Surrogate-model predictions

formula & theory & work of separation [J/m²] \\
\hline
Bi$_{2}$O$_{3}$ (10$\bar{1}$) (P2$_{1}$/c) grown on Sr$_{2}$Si (001) (Pnma) & ML-estimated r²SCAN+rVV10 & 1.5 \\